These calculated values have been blurred a little, so none is exact

diamond cubic elemental silicon in No. 227, B_Si–O_i center; approximate HSE06; binding energy (positive if they attract) (Fermi level at mid-gap) 0.48 eV
wurtzite aluminium nitride in No. 186, O_N–V_N center; approximate HSE06 (remark: O_N–v_N(+4) may not be converged); binding energy (positive if they attract) (Fermi level at the valence band's top) -1.21 eV
polar orthorhombic hafnium dioxide in No. 29, F_O–H_i center; approximate HSE06; binding energy (positive if they attract) (between neutral defects) 3.04 eV
low quartz (silicon dioxide), Mg_Si–H_i center; approximate HSE06 (remark: the host may rearrange around Mg_Si–H_i(+2); the host may rearrange around Mg_Si(+1); a lower state of Mg_Si(+1) may be missing); binding energy (positive if they attract) (Mg_Si(+1) + H_i(+1) → Mg_Si–H_i(+2)) 1.43 eV